These calculated values have been blurred a little, so none is exact

- 4H-SiC (P63mc), N_C substitution beside Cl at a C site: approximate HSE06 equilibrium binding energy at the conduction band's bottom 0.98 eV
- α-Al2O3, Si substituting for Al paired with interstitial O: approximate HSE06 E_B (neutral) 3.26 eV
- m-HfO2, substitutional Ti on the Hf sublattice beside a S atom occupying an O site: approximate HSE06 binding energy (positive if they attract) (S_O(0) + Ti_Hf(0) → S_O–Ti_Hf(0)) 0.79 eV